# A fitted model's guesses for real and hypothetical materials (not calculations)

| compound | symmetry | method | remark | highest Γ-point phonon frequency [cm-1] |
|---|---|---|---|---|
| Zn3AsSe4F | P63mc | ML-r²SCAN+rVV10 | without LO-TO splitting | 374 |
| AgCuCdSiS<sub>4</sub> | I-4, tetragonal | ML-r2SCAN meta-GGA | without LO-TO splitting | 501 |
| Sn2Ge8Se3O27 | Pmn21 | ML-r²SCAN+rVV10 | without LO-TO splitting | 938 |
| Cu<sub>2</sub>(AsO<sub>4</sub>)I | P2<sub>1</sub>/m, monoclinic | ML-r2SCAN meta-GGA | without LO-TO splitting | 859 |